Estimated by a model fitted to DFT

With ML-r²SCAN+rVV10, we obtain for cubic V3Si (111)/monoclinic Pd5B2 (100) a work of separation of 4 J/m².
Calculations on tetragonal Ni3P (110)/cubic Ti2C (110) with ML-r²SCAN+rVV10 yield a work of separation of 4.1 J/m².
With ML-r²SCAN+rVV10, we obtain for C2/m Hf2Te(001) on I4/mmm TiAl3(001) a work of separation of 2 J/m².
With ML-r²SCAN+rVV10, we obtain for Cmmm BiTi8O7(010) on Pm-3m KZnF3(110) (remark: this method failed a lab check: work of separation) a work of separation of 0.8 J/m².
Calculations on cubic ThN (100)/InSe (0001) (P63/mmc) with ML-r²SCAN+rVV10 (remark: this method failed a lab check: work of separation) yield a work of separation of 1.3 J/m².
Calculations on P-3m1 La2O2S(0001) on I-42d SiO2(110) with ML-r²SCAN+rVV10 yield a work of separation of 2.6 J/m².
With ML-r²SCAN+rVV10, we obtain for P213 PtAl(111) on Pm-3m Ti3InN(111) a work of separation of 3.8 J/m².
With ML-r²SCAN+rVV10, we obtain for cubic CdTe (111)B/hexagonal Al5C3N (0001) a work of separation of 0.5 J/m².
With ML-r²SCAN+rVV10, we obtain for tetragonal Pd4Se (100)/monoclinic Cu2GeS3 (010) (remark: this method failed a lab check: work of separation) a work of separation of 2.1 J/m².
Calculations on CuAu-type NbIr (110)/hexagonal Ho (10-10) with ML-r²SCAN+rVV10 yield a work of separation of 3.8 J/m².
With ML-r²SCAN+rVV10, we obtain for Fe2P-type Pd2Si (10-10)/hexagonal CdSe (10-10) (remark: this method failed a lab check: work of separation) a work of separation of 1.1 J/m².
With ML-r²SCAN+rVV10, we obtain for tetragonal Zr2Ni (110)/hexagonal Cr2AlC (0001) a work of separation of 4.3 J/m².
Calculations on tetragonal Zr3Te (110)/chalcopyrite CaGeN2 (001) with ML-r²SCAN+rVV10 (remark: this method failed a lab check: work of separation) yield a work of separation of 4 J/m².
Calculations on face-centered cubic Au (111)/anosovite-type Ta3N5 (001) with ML-r²SCAN+rVV10 (remark: this method failed a lab check: work of separation) yield a work of separation of 1.3 J/m².
With ML-r²SCAN+rVV10, we obtain for I4/mmm Mn2Au(110) on Pm-3m ScPt(110) a work of separation of 2.5 J/m².
With ML-r²SCAN+rVV10, we obtain for I4/mcm W2B(101) on Cmcm ScSi(010) a work of separation of 3.8 J/m².